ML estimates for materials that may not exist.

1. Ni9GaB8 (Cmcm), (0 2 1) facet: ML-r²SCAN specific surface energy 1.98 J/m²
2. interface of CdSeTe (93.75% Te) with MgSeTe (87.5% Te) on CdTe(001): ML-HSE06 + spin-orbit coupling (remark: this method failed a lab check) band offset VBM(first layer) − VBM(second layer) 0.63 eV